At the ML-r2SCAN with HSE06 band edges level, C on Ga's site in Ga4SiO8 (C2/m) (in the growth that favours it most) (remark: further charges may be stable) shows an energy of defect formation with the Fermi level at the gap centre of 1.44 eV.
At the ML model of the study of a defect (r2SCAN, against HSE06's band edges) level, a vanadium-on-Re substitution in ReSi₃P₃ (R3m) (remark: further charges may be stable) shows a defect formation energy E_f (E_F at midgap, most favorable chemical potentials) of 0.50 eV.
At the ML-r2SCAN with HSE06 band edges level, a Mg_Ge center in PbHfGe₂O₇ (C2) (defect formation energy minimized over growth conditions) (remark: further charges may be stable) shows an energy of defect formation with the Fermi level at the gap centre of 0.67 eV.
At the ML-r2SCAN+rVV10 with HSE06 band edges level, an In_Cd center in CdZnSe₂ (Cm) (defect formation energy minimized over growth conditions) (remark: further charges may be stable) shows an energy of defect formation with the Fermi level at the gap centre of -0.28 eV.
According to ML-r2SCAN with HSE06 band edges, a Va_Br center in Er₄ZrOsBr₆ (C2/c) (defect formation energy minimized over growth conditions) (remark: further charges may be stable) has an energy of defect formation with the Fermi level at the gap centre of 1.17 eV.
At the ML-r2SCAN with HSE06 band edges level, a Cl_O center in MgZn₇O₈ (P3m1) (defect formation energy minimized over growth conditions) (remark: further charges may be stable) shows an energy of defect formation with the Fermi level at the gap centre of -0.33 eV.
According to ML-r2SCAN with HSE06 band edges, a Mn_Mg center in calcium magnesium tungstate (I4/m) (defect formation energy minimized over growth conditions) (remark: further charges may be stable) has an energy of defect formation with the Fermi level at the gap centre of -1.62 eV.
According to ML-r2SCAN with HSE06 band edges, a C_N center in tantalum oxynitride (P2₁/c) (defect formation energy minimized over growth conditions) (remark: further charges may be stable) has an energy of defect formation with the Fermi level at the gap centre of 2.34 eV.
According to ML-r2SCAN+rVV10 with HSE06 band edges, a vanadium-on-Be substitution in Ag₂BeSnSe₄ (I-42m) (defect formation energy minimized over growth conditions) (remark: further charges may be stable) has an energy of defect formation with the Fermi level at the gap centre of 0.78 eV.
At the ML model of the study of a defect (r2SCAN, against HSE06's band edges) level, a Hᵢ center in Sn₃GeO₈ (Immm) (remark: further charges may be stable) shows a defect formation energy E_f (E_F at midgap, most favorable chemical potentials) of -0.49 eV.
According to ML-r2SCAN with HSE06 band edges, a Va_P center in Cd₂Sn₂AsP₃ (C2) (defect formation energy minimized over growth conditions) (remark: further charges may be stable) has an energy of defect formation with the Fermi level at the gap centre of 1.37 eV.
According to ML-r2SCAN with HSE06 band edges, a Na_Be center in beryllium carbide (Fm-3m) (defect formation energy minimized over growth conditions) (remark: further charges may be stable) has an energy of defect formation with the Fermi level at the gap centre of 3.61 eV.
At the ML-r2SCAN+rVV10 with HSE06 band edges level, a Li_Zn center in CdZn₃Te₄ (P-43m) (defect formation energy minimized over growth conditions) (remark: further charges may be stable) shows an energy of defect formation with the Fermi level at the gap centre of -0.12 eV.
At the ML-r2SCAN+rVV10 with HSE06 band edges level, an Alᵢ center in Sr₃Al₂P₄ (C2/c) (defect formation energy minimized over growth conditions) (remark: further charges may be stable) shows an energy of defect formation with the Fermi level at the gap centre of 2.26 eV.
At the ML-r2SCAN with HSE06 band edges level, a Va_Ba center in BaCaZnTe₃ (Pnma) (defect formation energy minimized over growth conditions) (remark: further charges may be stable) shows an energy of defect formation with the Fermi level at the gap centre of 0.43 eV.
According to ML-r2SCAN with HSE06 band edges, interstitial H in Mg2ZnO3 (P-3m1) (in the growth that favours it most) (remark: further charges may be stable) has an energy of defect formation with the Fermi level at the gap centre of 1.50 eV.
According to ML-r2SCAN with HSE06 band edges, an As_P center in palladium diphosphide (C2/c) (defect formation energy minimized over growth conditions) (remark: further charges may be stable) has an energy of defect formation with the Fermi level at the gap centre of 0.11 eV.
According to ML-r2SCAN with HSE06 band edges, Li on Zn's site in Zn2SnSiP4 (I-4) (in the growth that favours it most) (remark: further charges may be stable) has an energy of defect formation with the Fermi level at the gap centre of 0.30 eV.
At the ML-r2SCAN+rVV10 with HSE06 band edges level, a vanadium-on-Cd substitution in CsNiCl3-type cesium cadmium bromide (defect formation energy minimized over growth conditions) (remark: further charges may be stable) shows an energy of defect formation with the Fermi level at the gap centre of 0.36 eV.
According to ML-r2SCAN with HSE06 band edges, Pt vacancy in Na4Pt3O8 (R-3m) (in the growth that favours it most) (remark: further charges may be stable) has an energy of defect formation with the Fermi level at the gap centre of 2.44 eV.
According to ML-r2SCAN+rVV10 with HSE06 band edges, a Sr_Ag center in AgInTeSe (Cc) (defect formation energy minimized over growth conditions) (remark: further charges may be stable) has an energy of defect formation with the Fermi level at the gap centre of 1.38 eV.
According to ML-r2SCAN with HSE06 band edges, Co on Ga's site in GaAs (F-43m) (in the growth that favours it most) (remark: further charges may be stable) has an energy of defect formation with the Fermi level at the gap centre of 0.76 eV.
According to ML-r2SCAN with HSE06 band edges, an I_Se center in Sn₄Ge₄SeS₇ (Pm) (defect formation energy minimized over growth conditions) (remark: further charges may be stable) has an energy of defect formation with the Fermi level at the gap centre of 1.27 eV.
According to ML-r2SCAN with HSE06 band edges, a Ti_Sr center in brownmillerite Sr₂ScGaO₅ (defect formation energy minimized over growth conditions) (remark: further charges may be stable) has an energy of defect formation with the Fermi level at the gap centre of 1.42 eV.